These calculated values have been blurred a little, so none is exact.

What does approximate r²SCAN give for the most negative segregation energy of Mo-doped Rh at 500 K? 0.1 eV.
Next is S_As–Zn_Ga in GaAs (gallium arsenide), where approximate r²SCAN puts the lowest calculated energy vs. the NN pair (charge 0, separation 4.7 Å) at about 0.1 eV.
The value we adopt for the approximate HSE06 three-dimensional migration energy of As migration by the interstitial mechanism in GaP (F-43m, zinc-blende, charge +1) is 1.3 eV.
Property: binding energy of the complex ((F_O–V_O) (q = -1) from F_O (q = -1) + V_O (q = 0), energy released on pairing); system: F_O–V_O in cubic scandium oxide (#206); approximate PBE0 value: about 0.2 eV.
For the Zn_Al defect in alpha-alumina (#167), the (0/+1) thermodynamic transition level above the valence band edge expected from approximate HSE06 is about 0.19 eV.
Approximate r²SCAN unrelaxed interfacial separation energy per unit area for the Pt3Sb–amorphous Al2O3 interface (remark: a learned potential made the glass): 0.5 J m-2.
In approximate HSE06, the binding energy of the complex (neutral pair from neutral constituents, energy released on pairing) associated with C_N–Ga_i in GaN (gallium nitride) is about 3.10 eV.
For a system consisting of Rh-doped Ti at 800 K, the approximate r²SCAN most negative segregation energy is -0.7 eV.
Result for N_O–Ta_Hf in polar orthorhombic hafnium oxide (#29), approximate r²SCAN level, lowest calculated energy vs. the NN pair (charge 0, separation 4.07 Å): 0.21 eV.
With approximate r²SCAN, the most negative segregation energy for Sr in Ir at 750 K is -3.0 eV.
